Estimated by a model fitted to DFT

[ML-r2SCAN] Ge, P_Ge + V_Ge complex in the +2 charge state, diamond-cubic: kinetic barrier to long-range diffusion = 1.49 eV
[estimated HSE06] wurtzite GaN, nearest-neighbor pair of a manganese interstitial and silicon at a gallium site (remark: shallow levels aren't counted): transition level above valence band (+3/+2) = 1.02 eV
[surrogate HSE06] monoclinic ZrO2 (P21/c), interstitial H next to an extra, interstitial Li atom (remark: shallow levels aren't counted): transition level for +2/0 relative to the VBM = 3.71 eV
[estimated HSE06] zinc-blende GaAs, +3 state of Cr_i: migration barrier = 1.41 eV